Crystal  Space group  Case  Theory  Remark  Result
LaPt3B(110) surface  P4mm  -  ML-GGA-PBEsol  -  γ_surf 1.54 J/m^2
amorphous Fe52As32Sc16 oxide  -  -  ML-HSE  a learned potential made the glass  predicted bandgap with tail states 4.26 eV
NiIr3Sb12  R-3  (01-15) surface  an ML model of the study of adsorption in HSE06+D4 (starting from r2SCAN's structures)  -  CO adsorption energy (HSE06+D4) -1.80 eV
KLuF4  P4/nbm  -  ML-r²SCAN  without LO-TO splitting  ω_max(Γ) 459 1/cm